Estimated by a model fitted to DFT

1. cubic Ba2MgWO6 (100)/tetragonal InGaAs2 (001) [zincblende (100)] interface: ML-predicted r²SCAN+rVV10 work of separation 1.46 J/m²
2. B20 PdGa (100)/1T-PdTe2 (0001) interface: ML-predicted r²SCAN+rVV10 work of separation 1.24 J/m²
3. tetragonal CoSn2 (101)/hexagonal NdGa2 (10-12) interface: ML-predicted r²SCAN+rVV10 work of separation 2.01 J/m²
4. CuPd (110) coating on Ta-ended ε-Fe2N-type Ta2N (0001): ML-predicted r²SCAN+rVV10 (remark: this method has passed no lab check, and failed one on pairs that react) work of separation 5.05 J/m²
5. hexagonal TaS2 (0001)/bcc Cr (111) interface: ML-predicted r²SCAN+rVV10 work of separation 2.6 J/m²
6. tetragonal FePd (101)/cubic NiMnSb (100) interface: ML-predicted r²SCAN+rVV10 work of separation 3.09 J/m²
7. C15 ZrW2 (110)/C15 YRh2 (110) interface: ML-predicted r²SCAN+rVV10 work of separation 5.65 J/m²
8. tetragonal Ta2Ni (110)/hexagonal Cd (0001) interface: ML-predicted r²SCAN+rVV10 work of separation 2.79 J/m²
9. Cmmm Nb5B6(010) on P63/mmc Ta2AlC(0001): ML-predicted r²SCAN+rVV10 work of separation 5.15 J/m²
10. I41md TaP(001) on P4/nmm ZrS(001): ML-predicted r²SCAN+rVV10 work of separation 2.84 J/m²
11. Fddd TiGe2(111) on I4/mmm ZrAl3(001): ML-predicted r²SCAN+rVV10 work of separation 2.35 J/m²
12. rhombohedral B (11-20)/orthorhombic P2O5 (100) interface: ML-predicted r²SCAN+rVV10 work of separation 1.25 J/m²